# Neural-network predictions

[ML-r2SCAN+rVV10] Ga₃ThPu₂Rb₄S₁₁ (P-1, #2): predicted band gap with spin-orbit coupling = 0.51 eV
[ML-DFT (r2SCAN)] Al3Zn4In4 (Immm): predicted band gap with spin-orbit coupling = 0.00 eV